Rough figures, taken from calculations and perturbed at random

compound & space group & case & method & remark & result \\
\hline
IGZO & P2/m, monoclinic & vacancy-hydrogen pair (Va(Zn)–H(i)), atomically ordered alloy & approximate HSE06 & - & pairing energy for Va(Zn)′′ + H(i)^• -> (Va(Zn)–H(i))′ (energy released on pairing) 2.33 eV \\
magnesia & - & boron-titanium pair (BMg–TiMg) & approximate HSE06 & B_Mg–Ti_Mg can rearrange into a lower defect & pairing energy for B(Mg)^• + Ti(Mg)^• -> (B(Mg)–Ti(Mg))^•• (energy released on pairing) -0.31 eV \\